Estimated by a model fitted to DFT

crystal, symmetry, system, functional, result
beta-Ga2O3, #12, In_{Ga}-Mo_{Ga} complex, ML-predicted HSE06, "binding energy E_b (In_{Ga}× + Mo_{Ga}× -> (In_{Ga}–Mo_{Ga})×, energy released on pairing) 0 eV"
InGaZnO4, #10, "Ba_{In}-P_{O} complex, chemically ordered alloy", ML-HSE06, "binding energy E_b (Fermi energy at the valence band edge, energy released on pairing) 1.47 eV"
InP, -, As_{In}-N_{P} complex, ML-predicted HSE06, "binding energy E_b (As_{In}•• + N_{P}× -> (As_{In}–N_{P})••, energy released on pairing) -0.08 eV"
MgO, -, Li_{Mg}-P_{Mg} complex, ML-estimated HSE06, "binding energy E_b (neutral defects, energy released on pairing) 5.64 eV"
bixbyite In2O3, -, Ga_{In}-V_{In} complex, estimated HSE06, "binding energy E_b (Ga_{In}× + V_{In}• -> (Ga_{In}–V_{In})•, energy released on pairing) 0.46 eV"
monoclinic HfO2, P21/c, N on O's site next to interstitial N, surrogate HSE06, "binding energy E_b (N_{O}•• + N_{i}•• -> (N_{O}–N_{i})••••, energy released on pairing) 0.96 eV"
beta-Si3N4, #176, Ge_{Si}-Li_{Si} complex, ML-predicted HSE06, "binding energy E_b (neutral defects, energy released on pairing) 0.15 eV"
HfZrO4, #7, "La_{Zr}-Ta_{Zr} complex, chemically ordered alloy", ML-predicted HSE06, "binding energy E_b (neutral defects, energy released on pairing) 4.23 eV"
monoclinic ZrO2, P21/c, "F on O's site next to interstitial vanadium (V, which isn't a vacancy)", estimated HSE06, "binding energy E_b (Fermi level at the host's own trapped hole's level, energy released on pairing) -0.51 eV"
C, #227, Co_{i}-Cr_{i} complex, surrogate HSE06, "binding energy E_b (Co_{i}× + Cr_{i}′ -> (Co_{i}–Cr_{i})′, energy released on pairing) 2.53 eV"
2H-WSe2, -, C_{Se}-In_{W} complex, estimated HSE06, "binding energy E_b (C_{Se}′ + In_{W}′ -> (C_{Se}–In_{W})′′, energy released on pairing) 0.13 eV"
AlAs, -, F_{As}-Ni_{i} complex, estimated HSE06, "binding energy E_b (neutral defects, energy released on pairing) 0.82 eV"